{"formula": "RuLiO3", "sg": "#161", "xc": "ML-DD-r2SCANH with spin-orbit coupling", "estimated band gap [eV]": 1.13}
{"formula": "NpCe3Rb4S8", "sg": "#2", "xc": "ML-HSE06 hybrid DFT", "estimated band gap [eV]": 2.29}
{"formula": "RhHfY", "sg": "#122", "xc": "ML-HSE06 hybrid DFT", "estimated band gap [eV]": 0.00}
{"formula": "SrC2O5", "sg": "#33", "xc": "ML-HSE06 hybrid DFT", "estimated band gap [eV]": 7.14}
{"formula": "NaTeSbO5", "sg": "P21/c", "xc": "ML-HSE06 hybrid DFT", "estimated band gap [eV]": 4.08}
{"formula": "NaBaNbTcO6", "sg": "F-43m", "xc": "ML-HSE06 hybrid DFT", "estimated band gap [eV]": 1.64}
{"formula": "IrBi3(SbTe4)6", "sg": "P1", "xc": "ML-HSE06 hybrid DFT", "estimated band gap [eV]": 0.37}
{"formula": "CsCu3Se2", "sg": "P-3m1", "xc": "ML-GW (G0W0 from r2SCAN)", "estimated band gap [eV]": 2.50}
{"formula": "Cd2CaSrO4", "sg": "#25", "xc": "ML-GW (G0W0 from HSE06)", "estimated band gap [eV]": 3.10}
{"formula": "Y4Gd8S21", "sg": "#134", "xc": "ML-HSE06 hybrid DFT", "estimated band gap [eV]": 0.20}
{"formula": "Ga2Sr3P4", "sg": "#15", "xc": "ML-GW (G0W0 from HSE06)", "estimated band gap [eV]": 2.14}
{"formula": "Ti8FeCo2", "sg": "C2/m", "xc": "ML-HSE06 hybrid DFT", "estimated band gap [eV]": 0.00}